Estimated by a model fitted to DFT

Task: estimate the estimated r²SCAN+rVV10 result for CrB (010) deposited on YH2 (110).
Answer: work of separation 2.31 J/m²

Q: What does estimated r²SCAN+rVV10 give for P6/mmm SrAg5(10-10) on Fm-3m KH(100) (remark: this method failed a lab check: work of separation)?
A: The work of separation is 0.61 J/m².